Surrogate-model predictions

monoclinic HfO₂, substitutional Ca impurity at the Hf site adjacent to a substitutional As impurity at the Hf site by estimated HSE -> association energy (positive if bound) for As_Hf⁻³ + Ca_Hf⁻² → (As_Hf-Ca_Hf)⁻⁵ -0.94 eV
Al2O3 (R-3c), Hf migration by the interstitial mechanism, corundum, charge 0 by surrogate r²SCAN -> migration barrier 2.18 eV
β-SiC, interstitial O adjacent to a substitutional Cl impurity at the Si site by ML-estimated HSE -> association energy (positive if bound) for Cl_Si⁻¹ + Oᵢ⁰ → (Cl_Si-Oᵢ)⁻¹ 1.31 eV